Estimated by a model fitted to DFT

[ML-predicted r2SCAN+rVV10] cubic LaMg3 (100) with a tetragonal Pd4Se (001) overlayer: work of separation (WoS) = 4.06 J m-2
[ML-predicted r2SCAN+rVV10] Pnma ZrPtGe(001) on P63/mmc Ru(10-10): work of separation (WoS) = 4.13 J m-2
[ML-predicted r2SCAN+rVV10] tetragonal ZnGeP2 (100) with a rhombohedral LaCuO3 (01-12) overlayer (remark: this method failed a lab check: work of separation): work of separation (WoS) = 3 J m-2
[ML-predicted r2SCAN+rVV10] cubic V3Si (111) with a cubic Pd (100) overlayer: work of separation (WoS) = 4.72 J m-2
[ML-predicted r2SCAN+rVV10] rhombohedral CdCl2 (0001) with a tetragonal BaTe2 (112) overlayer: work of separation (WoS) = 0.24 J m-2
[ML-predicted r2SCAN+rVV10] orthorhombic Y3Ge4 (001) with a cubic ScSb (100) overlayer: work of separation (WoS) = 1.17 J m-2
[ML-predicted r2SCAN+rVV10] I4/mmm TiH2(101) on Fm-3m HoAs(100): work of separation (WoS) = 1.21 J m-2
[ML-predicted r2SCAN+rVV10] tetragonal TiAl (110) with a monoclinic Co2Al9 (001) overlayer: work of separation (WoS) = 3.81 J m-2
[ML-predicted r2SCAN+rVV10] tetragonal ZnSnSb2 (110) with a rhombohedral PtCoO2 (0001) overlayer (remark: this method failed a lab check: work of separation): work of separation (WoS) = 3.65 J m-2
[ML-predicted r2SCAN+rVV10] I4/mcm Ta2Si(101) on Pm-3n W(100): work of separation (WoS) = 5.89 J m-2
[ML-predicted r2SCAN+rVV10] P21/m V2O5(001) on P-3m1 Ac2O3(0001): work of separation (WoS) = 1.76 J m-2
[ML-predicted r2SCAN+rVV10] cubic Ta (100) with a cubic RhSi (100) overlayer: work of separation (WoS) = 4.38 J m-2
[ML-predicted r2SCAN+rVV10] tetragonal Ni2B (211) with a cubic Cu3Au (110) overlayer: work of separation (WoS) = 3.51 J m-2
[ML-predicted r2SCAN+rVV10] orthorhombic Ni2Si (001) with a tetragonal MoO2 (001) overlayer: work of separation (WoS) = 2.22 J m-2
[ML-predicted r2SCAN+rVV10] cubic ZnS (111)A with a tetragonal ThOS (001) overlayer: work of separation (WoS) = 0.33 J m-2
[ML-predicted r2SCAN+rVV10] hexagonal LiPd (10-11) with a monoclinic Pt3Si (11-1) overlayer: work of separation (WoS) = 3.03 J m-2
[ML-predicted r2SCAN+rVV10] Pm-3m Ca3SnO(100) on P42/mnm ZnSb2O6(100): work of separation (WoS) = 2.05 J m-2
[ML-predicted r2SCAN+rVV10] cubic ZnSe (110) with a trigonal BaMg2Bi2 (10-11) overlayer: work of separation (WoS) = 0.48 J m-2
[ML-predicted r2SCAN+rVV10] tetragonal FePt (001) with a hexagonal Hf5Si3 (10-10) overlayer: work of separation (WoS) = 5.2 J m-2
[ML-predicted r2SCAN+rVV10] Pd (111)/β-NaFeO2-structured MgSiN2 (100) interface (remark: this method failed its lab check): interfacial cleavage energy = 2.3 J m-2
[ML-predicted r2SCAN+rVV10] hexagonal PtSn (10-10) with a hexagonal WB2 (0001) overlayer: work of separation (WoS) = 3.19 J m-2
[ML-predicted r2SCAN+rVV10] I41md TaAs(103) on P2/c InTaO4(110) (remark: this method failed a lab check: work of separation): work of separation (WoS) = 1.24 J m-2
[ML-predicted r2SCAN+rVV10] hexagonal LiO (0001) with a hexagonal MoP (10-11) overlayer (remark: this method failed a lab check: work of separation): work of separation (WoS) = 0.86 J m-2
[ML-predicted r2SCAN+rVV10] cubic InAs (110) with a rhombohedral RbDyO2 (10-14) overlayer: work of separation (WoS) = 0.52 J m-2
[ML-predicted r2SCAN+rVV10] monoclinic InNbO4 (110) with a cubic NaI (110) overlayer: work of separation (WoS) = 0.56 J m-2
[ML-predicted r2SCAN+rVV10] P42/m PdS(001) on Pa-3 RuTe2(100): work of separation (WoS) = 0.96 J m-2
[ML-predicted r2SCAN+rVV10] orthorhombic LaBO3 (100) with a cubic Ag (111) overlayer (remark: this method failed a lab check: work of separation): work of separation (WoS) = 0.72 J m-2
[ML-predicted r2SCAN+rVV10] cubic Li (110) with a cubic HfIr3 (100) overlayer: work of separation (WoS) = 3.65 J m-2
[ML-predicted r2SCAN+rVV10] cubic BaS (100) with a cubic HoHg (110) overlayer (remark: this method failed a lab check: work of separation): work of separation (WoS) = 0.87 J m-2
[ML-predicted r2SCAN+rVV10] V (110)/C (0001) (graphite type) interface (remark: this method failed its lab check): interfacial cleavage energy = 1.75 J m-2
[ML-predicted r2SCAN+rVV10] cubic TmIn3 (111) with a cubic ZrC (100) overlayer: work of separation (WoS) = 1.74 J m-2
[ML-predicted r2SCAN+rVV10] hexagonal BaAg5 (0001) with a trigonal Ti3O (0001) overlayer: work of separation (WoS) = 3.13 J m-2